| crystal | space group | theory | remark | estimated E$_g$ [eV] |
|---|---|---|---|---|
| Dy2Ge14Al3 | R-3m | ML-r2SCAN | 4f levels left out | 0.00 |